# Surrogate-model predictions for real and hypothetical materials (not simulated directly)

With ML-r²SCAN, we obtain for the (111) facet of PaYPd<sub>2</sub>C<sub>2</sub> in #132 a surface formation energy of 1.36 J m⁻².